Surrogate-model predictions (not calculations).

compound & space group & theory & B/G \\
\hline
Fe11O16 & #186 & ML-r2SCAN+U & 2.67 \\